# Predictions of a model fitted to DFT for possibly hypothetical materials (not calculations)

With ML-HSE06+SOC, we obtain for the Al0.6875Ga0.3125P0.625Sb0.375/Al0.0625Ga0.9375P0.6875Sb0.3125 heterojunction, strained to AlAs0.4375P0.5625 (001) (remark: this method failed a lab check) a CBO (Al0.0625Ga0.9375P0.6875Sb0.3125 − Al0.6875Ga0.3125P0.625Sb0.375) of 0.30 eV. With ML-HSE06+SOC, we obtain for the InxGa1−xAs (x = 0.375)/InxAl1−xP (x = 0.625) heterojunction, strained to AlAs0.6875P0.3125 (110) (remark: this method failed a lab check) a CBO (In0.625Al0.375P − In0.375Ga0.625As) of 0.33 eV. With ML-HSE06+SOC, we obtain for the AlxGa1−xP (x = 0.6875)/InxAl1−xAs (x = 0.4375) heterojunction, strained to Ge (110) (remark: this method failed a lab check) a CBO (In0.4375Al0.5625As − Al0.6875Ga0.3125P) of 0.08 eV. Calculations on the InxGa1−xAs (x = 0.375)/In0.5625Al0.3125Ga0.125P heterojunction, strained to GaAs (001) with ML-HSE06+SOC (remark: this method failed a lab check) yield a CBO (In0.5625Al0.3125Ga0.125P − In0.375Ga0.625As) of 0.64 eV. Calculations on the In0.5625Al0.4375As0.9375P0.0625/Hg0.4375Mg0.5625S0.8125Se0.1875 heterojunction, strained to GaP0.25Sb0.75 (110) with ML-HSE06+SOC (remark: this method failed a lab check) yield a CBO (Hg0.4375Mg0.5625S0.8125Se0.1875 − In0.5625Al0.4375As0.9375P0.0625) of -0.37 eV. Calculations on the ZnxCd1−xSe (x = 0.1875)/indium phosphide heterojunction, strained to InP (001) with ML-HSE06+SOC (remark: this method failed a lab check) yield a CBO (InP − Zn0.1875Cd0.8125Se) of 0.23 eV. Calculations on the Si1−xGex (x = 0.96875)/Si1−xGex (x = 0.28125) heterojunction, strained to Si (001) with ML-HSE06+SOC (remark: this method failed a lab check) yield a CBO (Si0.71875Ge0.28125 − Si0.03125Ge0.96875) of -0.29 eV. With ML-HSE06+SOC, we obtain for the In0.0625Al0.3125Ga0.625P/GaAs1−xPx (x = 0.5625) heterojunction, strained to In0.25Al0.75As (001) (remark: this method failed a lab check) a CBO (GaAs0.4375P0.5625 − In0.0625Al0.3125Ga0.625P) of 0.17 eV.